Estimated by a model fitted to DFT

P63/mmc Ru(0001) on R-3m NaInSe2(11-20) / ML-estimated r²SCAN+rVV10 (remark: this method failed a lab check: work of separation) / ideal work of separation 2.09 J m⁻²
NbP(103)/ferroelectric orthorhombic ZrO2(110) / ML-estimated r²SCAN+rVV10 (remark: this method failed a lab check: work of separation) / ideal work of separation 1.46 J m⁻²
I4/mmm MoSi2(001) on Pmmn Cu3Sn(100) / ML-estimated r²SCAN+rVV10 / ideal work of separation 2.32 J m⁻²
LaZn(111)/TiSb2(112) / ML-estimated r²SCAN+rVV10 / ideal work of separation 2.31 J m⁻²
HfSi(001)/cubic ZnS(111)B / ML-estimated r²SCAN+rVV10 (remark: this method failed a lab check: work of separation) / ideal work of separation 1.63 J m⁻²
NiGe(011)/RuO2(101) / ML-estimated r²SCAN+rVV10 / ideal work of separation 1.51 J m⁻²
Sb(01-15)/CaIr2P2(10-10) / ML-estimated r²SCAN+rVV10 (remark: this method failed a lab check: work of separation) / ideal work of separation 1.28 J m⁻²
TiGe2(111)/NdPdBi(110) / ML-estimated r²SCAN+rVV10 (remark: this method failed a lab check: work of separation) / ideal work of separation 1.64 J m⁻²
I4/mmm ZrAl3(001) on Fm-3m Pt(111) / ML-estimated r²SCAN+rVV10 / ideal work of separation 5.1 J m⁻²
Rb2SnCl6(110)/ferroelectric orthorhombic ZrO2(110) / ML-estimated r²SCAN+rVV10 / ideal work of separation 0.43 J m⁻²
MoGe2(001)/Cr(100) / ML-estimated r²SCAN+rVV10 / ideal work of separation 3.85 J m⁻²
C2/c Cu6Sn5(110) on Fm-3m NdSe(100) / ML-estimated r²SCAN+rVV10 / ideal work of separation 1.42 J m⁻²
Fm-3m NaBr(100) on I4/mmm Na2HgO2(001) / ML-estimated r²SCAN+rVV10 / ideal work of separation 0.25 J m⁻²
NbGe2(10-10)/Pt3Ge(101) / ML-estimated r²SCAN+rVV10 / ideal work of separation 3.09 J m⁻²
TaMoN(001)/BaS3(001) / ML-estimated r²SCAN+rVV10 (remark: this method failed a lab check: work of separation) / ideal work of separation 1.01 J m⁻²
Sc5Ge3(10-10)/LaOCl(001) / ML-estimated r²SCAN+rVV10 (remark: this method failed a lab check: work of separation) / ideal work of separation 0.8 J m⁻²
Cmcm YGe(111) on P42/mnm Ti2N(111) / ML-estimated r²SCAN+rVV10 / ideal work of separation 3.21 J m⁻²
Cmcm ZrGe2(001) on I4/mmm Sr2ZnN2(001) / ML-estimated r²SCAN+rVV10 (remark: this method failed a lab check: work of separation) / ideal work of separation 1.5 J m⁻²
Pnma NiGe(101) on R-3m As(0001) / ML-estimated r²SCAN+rVV10 / ideal work of separation 1.19 J m⁻²
TaN(10-10) (P-6m2)/tetragonal ZrO2(100) / ML-estimated r²SCAN+rVV10 (remark: this method failed a lab check: work of separation) / ideal work of separation 1.28 J m⁻²
Ca(100)/TmAu(100) / ML-estimated r²SCAN+rVV10 / ideal work of separation 2.08 J m⁻²
NbIr3(110)/FeSe2(101) / ML-estimated r²SCAN+rVV10 (remark: this method failed a lab check: work of separation) / ideal work of separation 2.62 J m⁻²
CuZn(110) on Ti-ended TiB2(0001) (aluminium diboride structure) / ML-estimated r²SCAN+rVV10 (remark: this method has passed no lab check, and failed one on pairs that react) / ideal work of separation 4.1 J m⁻²
Pm-3m ZrRu(110) on P4/mmm BaNb4O6(001) / ML-estimated r²SCAN+rVV10 / ideal work of separation 1.99 J m⁻²